In place of calculations or measurements, all entries below give a machine-learned model's estimate of what the named method would yield. Some random noise has been added.

In ML-estimated r²SCAN, the work of separation after relaxation associated with the Pd(001)/rutile-type RuO2(101) interface after the addition of Al at a coverage of 0.45 ML (remark: not checked against measurements) is 2.1 J/m2.
Checked the ML-estimated r²SCAN interfacial dopant segregation energy for Au2Ga on Ge(100) with one W atom in an interstitial position at the interface (remark: an idealized interface) and got about -2.7 eV.
Applied to Cd on Ge's site next to N on Si's site in zinc-blende SiGe (F-43m, an ordered alloy), ML-estimated HSE06 gives the binding energy E<sub>b</sub> (neutral pair from neutral constituents, energy cost of separating the pair) as 2.37 eV.
For a system consisting of the W/Ge(111) interface with a substitutional Be atom (remark: an idealized interface), the ML-estimated r²SCAN energy of segregation (dopant at the optimal interface site minus dopant in the semiconductor) is about -1.04 eV.
With ML-estimated HSE06, the Eb for neutral defects (positive = bound) for a S interstitial adjacent to a vanadium interstitial in zincblende cadmium telluride is about 2.75 eV.
If you need the association energy (positive if bound) for neutral defects for C on Ge's site next to interstitial Zr in diamond-cubic Ge (Fd-3m), ML-estimated HSE06 gives 1.0 eV.
The predicted capture energy (drop in energy on adding one neutral interstitial to the neutral cluster) for a single vanadium interstitial attached to a monovacancy with one Al substituted in its first shell in diamond-cubic Ge (Fd-3m), using ML-estimated HSE06, is 2.7 eV.
Note on the NiAl(110)/K-terminated cubic perovskite-type KMgF3(001) interface after the addition of 1.3e15 Ti atoms per square centimetre (remark: not checked against measurements): relaxed work of separation with ML-estimated r²SCAN is 0.4 J/m2.
Using ML-estimated HSE06, we find that the binding energy (positive if they attract) (between neutral defects) for Mn at an interstitial site paired with Cl at an interstitial site in Si is 0.4 eV.
The ML-estimated r2SCAN+rVV10 value of the work of separation (relaxed, with the impurity staying on whichever surface gives the lower energy) for Au(001) on HfO2(111) (baddeleyite type) with C at 8.2 atoms per nm² where the two meet (remark: this method failed a lab check: a work of adhesion's change between two substrates) is about 0.8 J/m2.
For reference, the ML-estimated HSE06 binding energy of the complex (neutral pair from neutral constituents, > 0 is attractive) for the (V_Hf + Cu_Hf) complex in ordered Hf0.5Zr0.5O2 (Pc, no. 7, ordered alloy) is -0.01 eV.
Q: What is the ML-estimated HSE06 binding energy E_b (isolated defects minus complex) for neutral pair from neutral constituents for the Ti(Ge)–Na(i) center in germanium? A: 0.6 eV.
The value we adopt for the ML-estimated r²SCAN work of separation of the Sc(0001)/sinoite-type Si2N2O(110) stack with P impurities at 1.1e15 cm⁻² between the layers (remark: not checked against measurements) is 1.3 J/m2.
